Estimates, from a fitted model

Columns: ML-estimated formation enthalpy [eV/atom]; ML-estimated polycrystalline bulk modulus [GPa]; ML-estimated atomic volume [Å³]; ML-estimated highest phonon frequency [cm⁻¹]
CaH2SeO5: -1.63 54 11.47 2181
Ho₃Al: -0.30 53 26.8 196
Nb₂O₂(S₂O₅)(SO₃)₂: -1.80 20.0 14.62 1180
tetragonal ditungsten nitride (I4₁/amd): -0.18 378 11.91 570
Ga₄GeO₄: -1.73 91 15.44 673
W₁₇Se₄₇: -0.38 36.0 22.4 308
germanium dihydride: 0.15 10.3 14.25 2255
Li3Sb2F13: -2.71 19.2 12.55 690
Er₅Zn₃Fe₁₇: -0.14 117 14.94 303
trigonal CuTe₃ (P-3c1): -0.05 36.7 27.4 178
RhAu: 0.12 207 15.26 185
RbAg₁₃S₇: -0.21 52 20.7 285
CoClO4: -0.53 43.5 12.90 1170
SnCl4: -1.07 8.1 31.7 402
lead(II) hydride: 0.23 17.8 16.03 1806
HfPtF6: -2.85 17.8 15.60 650
NaDyF₄: -4.00 76 12.81 422
Zr2Sn3: -0.62 98 22.5 224
Mn₂HgGeH₂O₆: -1.54 83 11.74 1793
Pb₂NaTaCl₆: -1.41 21.2 27.4 324
TmGaO₃: -3.15 185 11.73 701
Mn₃GaPd₂: -0.41 112 14.92 239
Cd₂TaHO₅: -1.99 107 11.83 1866
Pb₂GaCl₇: -1.29 21.2 27.6 340